NbZnGaAl (Pmmm, no. 47) / ML-DFT (r2SCAN) / total DOS at the Fermi energy 0.311 per eV per atom